Estimates, from a fitted model

For each compound: ML-estimated band gap energy [electron-volts]; ML-estimated thermal conductivity [W/(m K)]; ML-estimated linear expansion coefficient [10⁻⁶ K⁻¹]; ML-estimated shear modulus μ [GPa]
Lu2Te3 (Fddd) 1.27 1.82 11.6 24
In3S(ClO2)3 4.12 1.90 18.2 17
InHg4As1.1Br4.9 2.24 0.335 28.9 9
C16H10Ag3P7S3 2.58 1.78 23.0 6.7
Mg0.01Zn0.99O 3.30 29.5 4.3 44
K2Ga3CuS6 2.44 1.23 17.6 19
Y0.9Dy0.1VO4 3.72 8.3 4.7 52
Zn0.91Hg0.09Te 1.79 2.98 8.0 22